compound & space group & theory & remark & estimated least direct gap slope with log volume [eV] \\
\hline
SnAuF$_{5}$ & P$\bar{1}$, No. 2 & ML-r2SCAN & - & 0.52 \\
SrZnNiO$_{3}$ & P3$_{1}$, No. 144 & ML-r2SCAN+U+rVV10 & - & -1.68 \\
C$_{2}$H$_{10}$N$_{2}$O$_{12}$Te$_{4}$Zn$_{3}$ & C2/c, No. 15 & ML-r2SCAN+rVV10 & - & 2.15 \\
Ag$_{2}$CuF$_{4}$ & Cmmm, No. 65 & ML-r2SCAN & - & 0.95 \\
Sr$_{2}$P$_{7}$Br & P2$_{1}$3, No. 198 & ML-r2SCAN & - & 0.98 \\
Ca$_{8}$La$_{4}$Tc$_{3}$RuO$_{24}$ & R3, No. 146 & ML-r2SCAN & - & 0.41 \\
C12H16CoK2N12O16 & C2/m & ML-r2SCAN+rVV10 & - & 0.47 \\
DyRu16O44 & #1 & ML-r2SCAN+U & 4f levels left out & 0.25 \\
NiMoO4 & P21/c & ML-r2SCAN+U & - & 2.15 \\
SrLaTiN$_{3}$ & C2/c, No. 15 & ML-r2SCAN & - & 1.21 \\
Gd$_{2}$(CN$_{2}$)Br$_{2}$ & C2/m, No. 12 & ML-r2SCAN & - & -1.22 \\
C$_{12}$H$_{16}$CdCs$_{2}$N$_{12}$O$_{16}$ & C2/m, No. 12 & ML-r2SCAN+rVV10 & - & 0.63 \\